Rough figures, taken from calculations and perturbed at random.

For the (2+/0) defect level above the top of the valence band of the (Al_Y–O_i) defect complex in bixbyite yttrium oxide, approximate r²SCAN yields 0.1 eV.
Property: (0/2-) defect level above the top of the valence band; system: Li on Zn's site next to interstitial H in zinc-blende ZnSe (F-43m); approximate r²SCAN value: 1.57 eV.
When the (Al_Si–C_Si) defect complex in β-silicon nitride is treated with approximate PBE0, the (-/2-) defect level above the top of the valence band is about 5.24 eV.
Within approximate r²SCAN, the (+/0) defect level above the top of the valence band for the (V_As–H_i) defect complex in cubic boron arsenide (remark: v_As–H_i(0) can rearrange into a lower defect; v_As–H_i can rearrange into a lower defect) comes to about 0.27 eV.
Turning to the (C_Si–V_Ge) defect complex in zinc-blende Si0.5Ge0.5 (F-43m, No. 216, alloy in an ordered configuration) (remark: C_Si–v_Ge(-1) can rearrange into a lower defect; C_Si–v_Ge(-2) can rearrange into a lower defect), the approximate r²SCAN (-/2-) defect level above the top of the valence band amounts to about -0.13 eV.
In approximate HSE, the (2+/0) defect level above the top of the valence band associated with the (Ga_Cd–H_i) defect complex in sphalerite-type cadmium telluride is about 0.6 eV.
At the approximate HSE level, the (0/2-) defect level above the top of the valence band for the (Ga_Zr–La_Zr) defect complex in monoclinic zirconia (remark: the host may rearrange around Ga_Zr–La_Zr(0)) is 2.18 eV.
We consider the (La_Hf–Mg_Hf) defect complex in ferroelectric orthorhombic hafnium oxide (remark: the host may rearrange around La_Hf–Mg_Hf(+2); the host may rearrange around La_Hf–Mg_Hf(+1)), for which the approximate HSE (2+/+) defect level above the top of the valence band is 0.5 eV.
For a system consisting of C on N's site next to a vacancy of N in wurtzite AlN (P63mc), the approximate r²SCAN (2+/+) defect level above the top of the valence band is 0.66 eV.
